{"formula": "Cu3MnFe8O16", "sg": "P-4m2", "xc": "ML-HSE06, on the structure from r²SCAN+U", "optical permittivity ε_opt": 5.48}
{"formula": "Pt2Se", "sg": "P6_3/mmc", "xc": "ML-r²SCAN+rVV10", "shear modulus [GPa]": 55}
{"formula": "amorphous Ge43Zn37Ga20 oxide", "xc": "ML-r²SCAN+rVV10", "remark": "a learned potential made the glass", "volumetric mass density [g/cc]": 4.88}
{"formula": "CsCl-type NdZn(111) on rhombohedral Bi2Se3(0001)", "xc": "ML-r²SCAN+rVV10 with HSE06 band edges", "remark": "this method failed a lab check; 4f levels left out", "barrier height ΦBn [eV]": -0.58}
{"formula": "a-La0.6Zn0.4O1.3 in contact with single-layer MoS2", "xc": "ML-r²SCAN with hybrid band edges", "remark": "a learned potential made the glass; this method failed a lab check", "conduction band discontinuity (La0.6Zn0.4O1.3 minus MoS2) [eV]": 2.99}
{"formula": "Sr2TiO4", "sg": "P2_1/c", "case": "tantalum atom occupying a titanium lattice site", "xc": "ML-r²SCAN with HSE06 band edges", "remark": "further charges may be stable", "ε(1+/0) − Ev [eV]": 4.80}
{"formula": "a-Ge27As7Se66", "xc": "an ML model of a learned potential", "volumetric mass density [g/cc]": 3.96}
{"formula": "C5H4NI", "sg": "Fdd2", "case": "diffusion of interstitial carbon, ion charge: 2, path: the easiest", "xc": "ML-HSE06 on a learned potential's paths", "migration energy barrier [eV]": 0.57}